Estimated by a model fitted to DFT

4H-carborundum, C-site vacancy adjacent to P at the Si position (V_C–P_Si); ML-predicted HSE; binding energy (positive if they attract) (P_Si(+1) + v_C(0) → P_Si–v_C(+1)) 1.15 eV
monoclinic HfO2 in P21/c, Be on Hf's site next to interstitial vanadium (V, which isn't a vacancy); ML-estimated HSE (remark: shallow levels aren't counted); transition level above valence band (0/-1) 3.89 eV
zinc-blende cadmium(II) telluride in F-43m, no. 216, Mn in an interstitial position adjacent to F in an interstitial position (Mn_i–F_i); ML-HSE; binding energy (positive if they attract) (F_i(-1) + Mn_i(+2) → F_i–Mn_i(+1)) 0.8 eV
sapphire (aluminum(III) oxide), Al-site vacancy adjacent to Re at the Al position (V_Al–Re_Al); ML-HSE (remark: shallow levels aren't counted); transition level above valence band (-1/-2) 4.24 eV